Calculated results with some random noise added

compound & space group & system & functional & remark & result \\
\hline
GaAs & F-43m & Mg migration by the vacancy mechanism, zinc-blende, on Ga's site, paired with a vacancy of Ga, charge -4 & approximate r2SCAN & The guest and the vacancy have formal charges of one sign, so they may repel, and be kept together only by the definition; In r2SCAN a form with the empty site further from the guest, or the host further rearranged, lies up to 0.2 eV below the lowest compact form; The r2SCAN search in 216 sites also met a path whose top is at only about 1.8 eV & 3D migration barrier 2.2 eV \\
alpha-Al$_2$O$_3$ & No. 167 & defect pair of a Si-on-Al substitution and a C-on-O substitution & approximate HSE06 & - & E$_{CBM}$ - E(0/-) 3.01 eV \\
hafnon (HfSiO$_4$) & - & defect pair of an Y-on-Hf substitution and a P-on-Si substitution & approximate HSE06 & - & E(+/0) - E$_{VBM}$ 0.49 eV \\
monoclinic Hf1 O4 Zr1 & No. 7 & defect pair of a W-on-Hf substitution and a C-on-O substitution, ordered alloy phase & approximate HSE06 & the host may rearrange around C_O–W_Hf(+6); C_O–W_Hf(+6) may not be converged & E(6+/0) - E$_{VBM}$ 2.82 eV \\
o-HfO$_2$ & No. 29 & defect pair of an Y-on-Hf substitution and a Si-on-Hf substitution & approximate HSE06 & - & binding energy E$_b$ (energy cost of separating the pair) for Fermi energy at the conduction band edge -0.15 eV \\
quartz (SiO$_2$) & No. 154 & defect pair of an interstitial Cu atom and a B-on-Si substitution & approximate HSE06 & - & binding energy E$_b$ (energy cost of separating the pair) for B$_{\mathrm{Si}}^{0}$ + Cu$_{\mathrm{i}}^{+}$ ⇌ (B$_{\mathrm{Si}}$–Cu$_{\mathrm{i}}$)$^{+}$ 2.61 eV \\
wurtzite GaN & - & defect pair of an interstitial H atom and a Ca-on-Ga substitution & approximate HSE06 & - & binding energy E$_b$ (energy cost of separating the pair) for Ca$_{\mathrm{Ga}}^{-}$ + H$_{\mathrm{i}}^{+}$ ⇌ (Ca$_{\mathrm{Ga}}$–H$_{\mathrm{i}}$)$^{0}$ 1.21 eV \\
hexagonal BN & - & Mg hopping between interstitial positions, q=+2 & approximate HSE06 & - & E$_{mig}$ within the (0 0 1) plane 0.43 eV \\
MoS2 & P63/mmc & Si migration by the interstitial mechanism, bulk 2H, charge 0 & approximate r2SCAN & - & E$_{mig}$ within the (0 0 1) plane 1.24 eV \\
rutile GeO$_2$ & No. 136 & defect pair of a N-on-O substitution and a F-on-O substitution & approximate HSE06 & - & binding energy E$_b$ (energy cost of separating the pair) for F$_{\mathrm{O}}^{+}$ + N$_{\mathrm{O}}^{0}$ ⇌ (F$_{\mathrm{O}}$–N$_{\mathrm{O}}$)$^{+}$ 0.63 eV \\
4H-SiC & - & Br hopping between interstitial positions, q=-1 & approximate r2SCAN & - & E$_{mig}$ within the (0 0 1) plane 1.21 eV \\
zircon-type ZrSiO$_4$ & - & O vacancy & approximate HSE06 & - & E$_{CBM}$ - E(2+/0) 3.41 eV \\
rhombohedral LiTaO$_3$ & - & Zr hopping between interstitial positions, q=+4 & approximate HSE06 & The r2SCAN search in the smaller supercell gave a path whose top lies 0.2 eV above this path's highest saddle in that same cell; In r2SCAN the search met a form with two or more host atoms on other elements' sites, 1.7 eV under the path's top & 3D migration barrier 4.06 eV \\
cubic BAs & No. 216 & defect pair of a B vacancy and an As antisite on the B site & approximate HSE06 & - & binding energy E$_b$ (energy cost of separating the pair) for Fermi energy at mid-gap 2.5 eV \\
2H-WS2 & P63/mmc & Cl on S's site next to O on S's site & approximate HSE06 & at or just beyond a band edge in HSE06 & E(0/-) - E$_{VBM}$ 0.91 eV \\
zinc-blende ZnS & - & vacancy-assisted diffusion of substitutional Li on Zn sites, q=-3 & approximate r2SCAN & The guest and the vacancy have formal charges of one sign, so they may repel, and be kept together only by the definition & 3D migration barrier 0.86 eV \\